These notes report only estimates from a machine-learned model of what the named methods would give, not calculations or measurements. Some random noise has been added.

Next is Ru$_{\mathrm{Ge}}$–As$_{\mathrm{Ge}}$ in diamond-cubic germanium (Fd-3m), where ML-predicted hybrid DFT (HSE06) puts the pairing energy (energy released on pairing) for neutral defects at about 1.1 eV.
The ML-predicted hybrid DFT (HSE06) prediction for the total binding energy (energy released on assembling the neutral cluster from isolated neutral defects) of a monovacancy with two As and one S substituted in its first shell in diamond-cubic Ge (No. 227) is about 5.32 eV.
For La on Ge's site next to interstitial Cr in diamond-cubic Ge (Fd-3m), the binding energy (positive if they attract) (between neutral defects) expected from ML-predicted hybrid DFT (HSE06) is 1.6 eV.
For a single SnB2V defect in diamond-cubic Ge (Fd-3m, cubic), the total association energy (energy released when the vacancy and all dopants come together, all species neutral) at the ML-predicted hybrid DFT (HSE06) level of theory is 0.63 eV.
The ML-predicted hybrid DFT (HSE06) association energy (energy cost of separating the pair) for neutral defects for a substitutional bromine atom paired with a substitutional titanium atom in diamond cubic silicon is 1.90 eV.
With the ML-predicted hybrid DFT (HSE06) functional, the binding energy (isolated defects minus complex) for neutral defects for interstitial Hf next to interstitial Ta in zinc-blende SiGe (F-43m, an ordered alloy) works out to about 1.1 eV.
At the ML-predicted hybrid DFT (HSE06) level, the binding energy (positive if they attract) (between neutral defects) for a substitutional W dopant next to Ta in an interstitial position in germanium is about 2.44 eV.
We report the ML-predicted hybrid DFT (HSE06) binding energy for neutral pair from neutral constituents (isolated defects minus complex) for the Mn_{Si}-Mn_{i} complex in zincblende SiGe (long-range-ordered alloy) as 2.28 eV.
In this work, the attachment energy (one extra neutral interstitial joining a neutral cluster, positive if bound) for an interstitial tungsten atom attached to a vacancy decorated with three Al on adjacent substitutional sites in diamond-cubic Ge (Fd-3m) at the ML-predicted hybrid DFT (HSE06) level is 3.2 eV.
For tungsten at an interstitial site held at a vacancy whose nearest neighbours include three Al in elemental silicon-I (remark: all defects neutral), the binding energy of the added interstitial expected from ML-predicted hybrid DFT (HSE06) is about 2.69 eV.
The binding energy (positive if they attract) (between neutral defects) that ML-predicted hybrid DFT (HSE06) assigns to substitutional Mn complexed with an interstitial Mn atom in diamond cubic Si (Fd$\bar{3}$m, cubic) is about 2.5 eV.
The entry for a complex of one vacancy and one Sn and two C on adjoining lattice sites in germanium (remark: all defects neutral) records the ML-predicted hybrid DFT (HSE06) overall binding energy as 0.8 eV.
The ML-predicted hybrid DFT (HSE06) prediction for the interstitial trapping energy (energy before capture minus energy after, neutral charge states throughout) of copper at an interstitial site bound to the vacancy-centred S3V cluster in diamond cubic Si is about 2.05 eV.
The trap binding energy (last interstitial only, all species neutral, positive if trapped) for a vacant site bordered by one Te in substitutional positions in Si with an extra zinc atom between lattice sites attached, according to ML-predicted hybrid DFT (HSE06), is about 4.5 eV.
The ML-predicted hybrid DFT (HSE06) result for the binding energy of the complex (positive = bound) for neutral pair from neutral constituents of Br on Ge's site next to interstitial Hf in zinc-blende SiGe (F-43m, an ordered alloy) is 2.6 eV.
